Q: What does ML-DFT (r2SCAN) give for a dilute Rh dopant in Re in P6_3/mmc, #194?
A: The dissolution energy from the elemental solute is -0.47 eV.

Q: What does ML-DFT (r2SCAN) give for a dilute Al solute in Ru in P63/mmc?
A: The dissolution energy from the elemental solute is -0.64 eV.

Q: What does ML-DFT (r2SCAN) give for a dilute Pt dopant in bcc Rh?
A: The dissolution energy from the elemental solute is -0.09 eV.

Task: estimate the ML-DFT (r2SCAN) result for a dilute Au dopant in Fe in Im-3m, #229.
Answer: dissolution energy from the elemental solute 1.23 eV

Task: estimate the ML-DFT (r2SCAN) result for a dilute Ru dopant in bcc Ga in Im-3m, #229.
Answer: dissolution energy from the elemental solute -0.69 eV

Q: What does ML-DFT (r2SCAN) give for a dilute Hf dopant in Zr in P6_3/mmc, #194?
A: The dissolution energy from the elemental solute is 0.12 eV.

Task: estimate the ML-DFT (r2SCAN) result for a dilute Mn dopant in Ti in Im-3m, #229.
Answer: dissolution energy from the elemental solute -0.11 eV

Q: What does ML-DFT (r2SCAN) give for a dilute Ir dopant in Pd in Fm-3m, #225?
A: The dissolution energy from the elemental solute is 0.46 eV.

Q: What does ML-r²SCAN+rVV10 give for a dilute Ru dopant in C in P6_3/mmc, #194?
A: The dissolution energy from the elemental solute is 5.32 eV.

Task: estimate the ML-DFT (r2SCAN) result for a dilute Al dopant in Ag in P6_3/mmc, #194.
Answer: dissolution energy from the elemental solute -0.16 eV